{"formula": "Ag3V(SN4)3 (0 0 1)", "sg": "P-1", "xc": "ML-r2SCAN", "E_surf [J m-2]": 0.2}
{"formula": "Ba2ZnWO6", "sg": "P-1", "case": "neutral O vacancy, O-rich", "xc": "ML-HSE06", "ΔE_f [eV]": 5.3}
{"formula": "PbZrO3/BaGeO3 interface (substrate: BiScO3(001))", "xc": "an ML model of a dielectric-dependent hybrid + spin-orbit coupling", "remark": "this method failed a lab check", "E_v(PbZrO3) - E_v(BaGeO3) [eV]": 0.8}
{"formula": "Sr3ZrAlInO8", "sg": "Pbcm", "xc": "ML-HSE06", "estimated energy band gap [eV]": 4.8}
{"formula": "HgS", "sg": "F-43m", "case": "Sn on S's site, in the growth that favours it most", "xc": "ML-r²SCAN+rVV10 with HSE06 band edges", "remark": "further charges may be stable", "defect formation energy at mid-gap [eV]": 1.2}
{"formula": "non-crystalline Si0.66La0.34O1.33N0.33", "xc": "ML-r2SCAN", "remark": "a learned potential made the glass", "estimated electronic gap counting tail states [eV]": 3.5}
{"formula": "zinc silicon diphosphide (ZnSiP2)", "sg": "P-4m2", "xc": "ML-HSE06", "optical permittivity ε_opt": 9}
{"formula": "Sr3PtTe4", "sg": "P-1", "xc": "ML-r2SCAN", "estimated energy band gap [eV]": 0.6}
{"formula": "GaAs/In0.6875Al0.3125As on In0.3125Ga0.6875As(110)", "xc": "ML-HSE06 + spin-orbit coupling", "remark": "this method failed a lab check", "E_v(GaAs) - E_v(In0.6875Al0.3125As) [eV]": 0.0}
{"formula": "Ag2As4Zn", "sg": "Cmcm", "xc": "ML-r2SCAN", "plasma frequency ω_p [eV]": 2.7}
{"formula": "CaVTcS7", "sg": "R-3", "xc": "ML-r²SCAN+U+rVV10", "ΔE_f [eV atom⁻¹]": -0.8}
{"formula": "ScTi7CuPd7 (0 0 1)", "sg": "Cmme", "xc": "ML-r2SCAN", "r2SCAN-calculated hydrogen adsorption energy ΔE_H [eV]": -0.5}
{"formula": "NiAg2As2", "sg": "P-4m2", "xc": "ML-r²SCAN+rVV10", "estimated energy band gap [eV]": 0.0}
{"formula": "NaLiCaI4", "sg": "Pnma", "xc": "ML-optB86b-vdW", "estimated energy band gap [eV]": 3.8}
{"formula": "Pt3Sn(111) on ZnO(10−10) (wurtzite structure)", "xc": "ML-r²SCAN+rVV10 with HSE06 band edges", "E_c − E_F at the interface [eV]": 0.5}
{"formula": "Zr2N2Se", "sg": "P6_3/mmc", "xc": "ML-r2SCAN", "effective mass of a hole (m*_h) [m_e]": 0.5}